# Properties predicted by machine learning

formula; space group; functional; result
Li6Y2Al11; R-3m; ML-r2SCAN; cohesive energy of the solid 3.25 eV atom⁻¹
YTi3Zn2Ga2Fe9; P-6m2; ML-r2SCAN; maximum plasma frequency 2.83 eV
CaTl3As2F17; R-3; ML-r2SCAN; vibrational Helmholtz free energy at 1000 K -341 meV atom⁻¹
Hf7TiNi8O24; P2_1; ML-r2SCAN+U shifted to the HSE06 gap; absorption coefficient at 589 nm from direct transitions 0.0 per μm